Estimated by a model fitted to DFT

1. Pnma HfSi(210) on C2/m Ni3Sn4(100): estimated r2SCAN+rVV10 W_sep 2.9 J/m^2
2. Fm-3m Co2MnAl(100) on Pm-3m BaSnO3(110): estimated r2SCAN+rVV10 (remark: this method failed a lab check: work of separation) W_sep 2.6 J/m^2
3. Re(0001) coating on MnP-structured NiSi(210): estimated r2SCAN+rVV10 (remark: this method has passed no lab check, and failed one on pairs that react) W_sep 3.9 J/m^2
4. MgCl2(0001) grown on CdZnTe2(100) [zincblende (110)]: estimated r2SCAN+rVV10 W_sep 0.2 J/m^2